Machine-learning estimates, not calculations

- C2/m NbAs2(001) on P-3m1 Sc2C(01-11): ML-estimated r²SCAN+rVV10 work of separation W_sep 2.94 J m-2
- I-42m Cu2CdSnTe4(001) on I-42d MgGeAs2(001): ML-estimated r²SCAN+rVV10 work of separation W_sep 0.94 J m-2
- Pm-3m FeRh(100) on F-43m CdTe(100): ML-estimated r²SCAN+rVV10 (remark: this method failed a lab check: work of separation) work of separation W_sep 1.95 J m-2
- TaRu(101)/ZrSi2(021): ML-estimated r²SCAN+rVV10 work of separation W_sep 3.73 J m-2
- PtCoO2(01-12)/Ag2SeO4(011): ML-estimated r²SCAN+rVV10 (remark: this method failed a lab check: work of separation) work of separation W_sep 1.16 J m-2
- Fe3Si(110)/SrTl(111): ML-estimated r²SCAN+rVV10 work of separation W_sep 1.74 J m-2
- P4/mmm FePd(001) on Fm-3m Li2O(111): ML-estimated r²SCAN+rVV10 (remark: this method failed a lab check: work of separation) work of separation W_sep 1.3 J m-2
- CaO2H2(0001)/rhombohedral InSe(0001): ML-estimated r²SCAN+rVV10 work of separation W_sep 0.2 J m-2
- AuSn(10-10)/MoP(10-11): ML-estimated r²SCAN+rVV10 work of separation W_sep 2.09 J m-2
- Fd-3m LaRu2(111) on I4/mmm MoSi2(110): ML-estimated r²SCAN+rVV10 work of separation W_sep 3.04 J m-2
- Sn(100)/RbSmO2(10-14): ML-estimated r²SCAN+rVV10 (remark: this method failed a lab check: work of separation) work of separation W_sep 0.63 J m-2
- I41/amd Sn(110) on Pm-3n W(111): ML-estimated r²SCAN+rVV10 work of separation W_sep 3.86 J m-2